formula & space group & theory & K$_{0}$ [GPa] \\
\hline
NbNaF$_{6}$ & R-3 & ML-DFT-r2SCAN & 10.0 \\